Approximate values: calculated results with some random noise added.

Modelling F on O's site in cubic Sc2O3 (Ia-3) with approximate DFT-HSE06, one finds that the E(-/0) - E_VBM is 5.50 eV.
In the case of the nitrogen–sulfur complex (N_{O}–S_{O}) in m-hafnia (remark: a level of N_O–S_O may be missing), the E(-/+) - E_VBM from approximate PBE0 is 3.4 eV.
Next is the calcium–vacancy complex (Ca_{Hf}–V_{O}) in monoclinic hafnia, where approximate DFT-r2SCAN puts the E(-/0) - E_VBM at 3.58 eV.
For the E(-/0) - E_VBM for the scandium–silicon complex (Sc_{Hf}–Si_{Hf}) in ordered Hf0.5Zr0.5O2 (Pc, compositionally ordered alloy), the approximate PBE0 value is 1.84 eV.
Next is Y on La's site next to interstitial H in hexagonal La2O3 (P-3m1), where approximate PBE0 puts the E(-/+) - E_VBM at about 3.68 eV.
If you need the E(2-/-) - E_VBM for P on S's site next to a vacancy of Mo in 2H-MoS2 (P63/mmc) (remark: P_S–v_Mo(-1) can rearrange into a lower defect; P_S–v_Mo can rearrange into a lower defect), approximate DFT-r2SCAN gives 0.7 eV.
Approximate DFT-HSE06 puts the E(-/0) - E_VBM for Ga on Ti's site next to Nb on Ti's site in rutile TiO2 (P42/mnm) (remark: sensitive to the host's soft mode) at about 2.56 eV.
The E(2-/0) - E_VBM that approximate DFT-r2SCAN assigns to the phosphorus–hydrogen complex (P_{Si}–H_{i}) in alpha-quartz silica (remark: the host may rearrange around P_Si–H_i(-2)) is about 6.55 eV.
Property: E(+/2+) - E_VBM; system: the hafnium–vacancy complex (Hf_{Al}–V_{O}) in α-aluminum oxide (R-3c); approximate PBE0 value: about 3.6 eV.
The E(+/2+) - E_VBM that approximate DFT-r2SCAN assigns to a vacancy of O next to a vacancy of Ti in rutile TiO2 (P42/mnm) (remark: sensitive to the host's soft mode; the host may rearrange around v_O–v_Ti(+2); a lower state of v_O–v_Ti(+2) may be missing; the host may rearrange around v_O–v_Ti(+1)) is -0.01 eV.
The predicted E(+/2+) - E_VBM for the oxygen–oxygen complex (O_{i}–O_{i}) in monoclinic hafnia (P21/c), using approximate PBE0, is 1.36 eV.
Going by approximate PBE0, the E(2-/-) - E_VBM for the boron–carbon complex (B_{Si}–C_{Si}) in β-silicon nitride (P63/m) should be about 5.34 eV.
With approximate DFT-r2SCAN, the E(0/+) - E_VBM for the lanthanum–vacancy complex (La_{Hf}–V_{O}) in hafnia (HfO2) (Pca21) is about 2.91 eV.
Estimated E(2-/0) - E_VBM for the germanium–hafnium complex (Ge_{La}–Hf_{La}) in A-lanthana (remark: the host may rearrange around Ge_La–Hf_La(0); the host may rearrange around Ge_La–Hf_La(-2)) (approximate PBE0): about 4.8 eV.
